# Neural-network predictions for known or invented materials (not first-principles results)

Crystal, Symmetry, Case, Theory, Remark, Result
CuLa4, Cmcm, -, ML-r2SCAN, -, phonon-limited resistivity at 300 K 143 μΩ cm
amorphous niobium phosphorus oxide (Nb0.84P0.16O2.5), -, -, ML-r2SCAN+rVV10, a learned potential made the glass, formation energy -2.8 eV/atom
Rb6IBr2Cl3, C2/m, -, ML-HSE06, -, predicted band gap 5.1 eV
Ru3SmC2O12, P2/c, -, ML-r2SCAN, without LO-TO splitting, top optical phonon 1377 cm-1
La2CI2(0001) slab, R-3m, -, ML-r2SCAN+D4, -, ionization energy 5.6 eV
BiCdCaSrAs(110) slab, Cmc21, -, ML-r2SCAN, -, ionization energy 3.5 eV
PbNi3Co15, P-3, -, "ML-r2SCAN, from the Fermi surface", -, mean plasma frequency 4.8 eV
AlZnSn3, Pmmn, -, ML-r2SCAN, -, energy of formation 0.1 eV/atom
Hg4Cd6Mg10Rb5Sb15, P-1, -, ML-r2SCAN+rVV10, -, mean electron mass 0.21 m_e
Ni (111)/rhenium diboride-type ReB2 (11−20) interface, -, -, ML-r2SCAN+rVV10, this method failed a lab check, work of separation 5.0 J/m²
Si5Au6Pt, Cmmm, -, ML-r2SCAN, -, predicted band gap 0.0 eV
"amorphous SiO2/HfO2 with an oxide layer of 50% Dy and 50% Na, at 10.9×10¹⁴ cations/cm²", -, -, ML-r2SCAN, a learned potential made the glass; this method failed a lab check; the HfO2 is largely crystalline, threshold shift -1.08 V
"ZrGa2/Si (111) contact, with W segregated at the interface", -, -, ML-r2SCAN with HSE06 band edges, this method failed a lab check, electron barrier 0.4 eV
CdZnS2, P-4m2, Ho on Zn's site, ML-r2SCAN with HSE06 band edges, further charges may be stable; 4f levels left out, transition level above valence band (+1/0) 2.5 eV
"SrTiO3/K0.5Na0.5SbO3, pseudomorphic on KTaO3(001)", -, -, an ML model of a dielectric-dependent hybrid + SOC, this method failed a lab check, electron barrier from the first layer into the second -2.1 eV
SnZn14Se16, Cm, -, ML-HSE06, -, predicted band gap 1.5 eV
CuFe2P2O10H2, I-4m2, -, ML-r2SCAN+U, without LO-TO splitting, top optical phonon 3552 cm-1
TaNaCs2Se4, Fddd, -, ML-r2SCAN+rVV10, -, predicted band gap 2.6 eV
a-SiLaTiOx (Si:La:Ti = 50:43:7), -, -, ML-HSE06, a learned potential made the glass, predicted gap with tail states 5.1 eV
a-HfO2 with a RuY metal gate, -, -, ML-r2SCAN, a learned potential made the glass; this method failed a lab check, effective work function 3.3 eV
Zn2GeS4, I-42m, -, ML-HSE06, -, energy of formation -0.7 eV/atom
PdNd2BaO5, P4/mbm, T/K = 300, ML-r2SCAN, -, isotopically pure lattice thermal conductivity 3.0 W/(m K)
Ni12Hg3KRb4, Im-3m, -, ML-r2SCAN, -, energy of formation 0.3 eV/atom
amorphous Sb8Ge70Te22, -, -, ML-r2SCAN+D3, a learned potential made the glass, formation energy 0.0 eV/atom